| Crystal | Symmetry | Method | Vibrational Helmholtz energy A_vib at 600 K [meV per atom] |
|---|---|---|---|
| tetragonal SnF2 | No. 136 | ML-r2SCAN+U | -171 |
| cubic PtGeSe | No. 198 | ML-r2SCAN | -142 |
| KSiF4 | P4/nmm | ML-r2SCAN+U | -83 |
| Zr3TlS | Pm-3m | ML-r2SCAN | -174 |
| monoclinic AgGe2SbPd2S9 | No. 11 | ML-r2SCAN+rVV10 | -132 |
| GdY4Nb3Sb2O20 | I-4m2 | ML-r2SCAN | -47 |
| orthorhombic B3SbN2 | No. 59 | ML-r2SCAN | 37 |
| orthorhombic Ga4S3 | No. 58 | ML-r2SCAN+rVV10 | -154 |
| monoclinic Co2P2O7·2H2O | No. 14 | ML-r2SCAN+U | 60 |
| rhombohedral Sr7RhAl6O18 | No. 148 | ML-r2SCAN | -48 |
| triclinic Y2PdF8 | No. 2 | ML-r2SCAN+rVV10 | -89 |
| orthorhombic GaV9Ge2 | No. 47 | ML-r2SCAN | -118 |
| ScCrVF6 | P312 | ML-r2SCAN+U | -75 |
| triclinic CoZn3Mg2S6 | No. 1 | ML-r2SCAN | -117 |
| monoclinic V3GaO8 | No. 8 | ML-r2SCAN+U | -26 |
| rhombohedral Ca6N2S3 | No. 167 | ML-r2SCAN+rVV10 | -102 |